- trigonal Zn2MgTe2Se (P3m1, no. 156), (10-11) face: ML-r2SCAN+rVV10 surface energy 0.55 J/m²